Calculated results with some random noise added

Within approximate HSE06, the Si_Hf substitutional defect immediately neighbouring the Cu interstitial in monoclinic HfO2 is found to have a pair binding energy at total charge 0 of 1.86 eV.

La migration by the interstitial mechanism in HfZrO4 (Pc) (ordered ferroelectric, charge +3) was studied in approximate r2SCAN (remark: r2SCAN's barrier changed by -0.43 eV from the smaller supercell to the larger, so it may not be converged in the cell's size; In r2SCAN a form with the displaced host atom further from the guest, or the host further rearranged, lies up to 0.4 eV below the lowest compact form; The r2SCAN search in 96 sites also met a path whose top is at only about 2.9 eV; The lowest form's or the saddle's largest moves, in the smaller cell and then in HSE06, add up to over 0.8 Å, so HSE06's value is less sure), where its hopping barrier for long-range diffusion (along [0 0 1]) equals 3.23 eV.